# A fitted model's guesses for possibly hypothetical materials (not simulated directly)

Calculations on Na5YSbHO7 (space group P21/c) with ML-r2SCAN yield a static dielectric constant of 10.7.